Estimated by a model fitted to DFT

film of Ta6S (10-1) on ScB12 (110) | ML-r2SCAN+rVV10 | work of separation 4.87 J/m²
film of Hf2S (0001) on BeO (10-10) | ML-r2SCAN+rVV10 (remark: this method failed a lab check: work of separation) | work of separation 1.45 J/m²
film of AuZn (100) on TbHg (111) | ML-r2SCAN+rVV10 | work of separation 2.64 J/m²
film of LaCu2 (10-11) on SrGa4O7 (110) | ML-r2SCAN+rVV10 (remark: this method failed a lab check: work of separation) | work of separation 2.12 J/m²
P63/mmc Co(10-10) on P212121 BaGeO3(001) | ML-r2SCAN+rVV10 (remark: this method failed a lab check: work of separation) | work of separation 0.75 J/m²
film of Ba3MgNb2O9 (11-20) on InP (110) | ML-r2SCAN+rVV10 | work of separation 0.89 J/m²
film of Ba2Nb5O9 (001) on TiC (100) | ML-r2SCAN+rVV10 | work of separation 2.76 J/m²
film of InVO4 (010) on BaPdS2 (010) | ML-r2SCAN+rVV10 | work of separation 1.1 J/m²
CuPd (110) on orthorhombic perovskite-type LaScO3 (001) | ML-r2SCAN+rVV10 (remark: this method failed a lab check: a work of adhesion's change between two substrates) | work of separation 1.4 J/m²
film of Nb3Au (100) on TiAl (110) | ML-r2SCAN+rVV10 | work of separation 3.51 J/m²
film of Be (0001) on Co2Si (001) | ML-r2SCAN+rVV10 | work of separation 3.46 J/m²
film of MoSe2 (0001) on ZnTe (111)A | ML-r2SCAN+rVV10 | work of separation 0.26 J/m²